Machine-learning estimates, not calculations

[ML-estimated r²SCAN+rVV10] hexagonal LaGa2(0001)/rhombohedral La4Ti3O12(0001) (remark: this method failed a lab check: work of separation): work of separation = 1.3 J/m²
[ML-estimated r²SCAN+rVV10] pyrochlore bismuth ruthenate (110)/tetragonal Nb5Te4(100): work of separation = 1.4 J/m²
[ML-estimated r²SCAN+rVV10] cubic yttrium hexaboride (110)/anti-ThCr2Si2-type Gd2BiO2(103): work of separation = 2 J/m²
[ML-estimated r²SCAN+rVV10] antifluorite beryllium carbide (111)/orthorhombic dicalcium stannide (100): work of separation = 0.7 J/m²
[ML-estimated r²SCAN+rVV10] NiAl(110) on Pd-ended PdCoO2(0001) (delafossite structure) (remark: this method has passed no lab check, and failed one on pairs that react): work of separation = 4.8 J/m²
[ML-estimated r²SCAN+rVV10] orthorhombic ZrPtGe(001)/trigonal CaCd2As2(10-11) (remark: this method failed a lab check: work of separation): work of separation = 1.5 J/m²
[ML-estimated r²SCAN+rVV10] tetragonal InGaSb2(100) [zincblende (110)]/tetragonal zinc germanium arsenide (110): work of separation = 0.8 J/m²
[ML-estimated r²SCAN+rVV10] rhombohedral bismuth telluride (0001)/cubic rubidium iodide (100): work of separation = 0.2 J/m²